Machine-learning estimates, not calculations

Compound & Theory & Ideal work of separation (W_sep) [J m⁻²] \\
\hline
trigonal Sc2C(10-10)/cubic SrPd2(100) & ML-predicted r2SCAN+rVV10 & 2.89 \\
I41/a ZrGeO4(001) on Pca21 ZrO2(110) & ML-predicted r2SCAN+rVV10 & 1.98 \\